# Properties predicted by machine learning for real and hypothetical materials (not calculations)

When Ba5Ti (Cmmm, orthorhombic) is calculated with ML-r²SCAN, the interband part of Im ε(ω) at a photon energy of 3 eV is 5.00.

We ran ML-r2SCAN+rVV10 shifted to the HSE06 gap on C16H12N2O4TlSe (P-1, triclinic) and found that its Abbe number V_d is 12.1.

We ran ML-r2SCAN+rVV10 on Ba2YNiBiSb2 (Pmma, orthorhombic) and found that its ħω_p (intraband, unscreened) is 1.69 eV.

When Ca5ZrTi6Ni9 (P3m1, trigonal) is calculated with ML-r²SCAN, the formation energy per atom including spin-orbit coupling is -0.23 eV per atom.